Surrogate-model predictions

ML-r2SCAN+rVV10 predicts that Pa-3 PdSb2(111) on P6/mmm TiB2(0001) has a W_sep of 3.72 J/m^2.

ML-r2SCAN+rVV10 gives Pna21 ZnSiN2(010) on C2221 Y3TaO7(010) a W_sep of 1.78 J/m^2.

ML-r2SCAN+rVV10 gives cubic LaRh2(111) on top of TaN(11-20) (P-62m) a W_sep of 2.76 J/m^2.

ML-r2SCAN+rVV10 predicts that orthorhombic Ni2Si(101) on top of monoclinic TaAs2(20-1) has a W_sep of 2.53 J/m^2.